Estimates for ideal, clean interfaces

1. Fd-3m LiZn(111) on Cmcm TiSi2(021): ML-predicted r2SCAN+rVV10 interfacial work of separation 1.83 J m-2